Formula; Symmetry; Functional; Remark; Highest zone-center phonon [cm-1]
Cs4CaBr6; R-3c; ML-r²SCAN+rVV10; without LO-TO splitting; 193
antifluorite Li2Po; -; ML-HSEsol; without LO-TO splitting; 301
C12H6Cl4; C2/c; ML-r²SCAN+rVV10; without LO-TO splitting; 3014
BeZn2C3N6; C2; ML-r2SCAN; without LO-TO splitting; 2209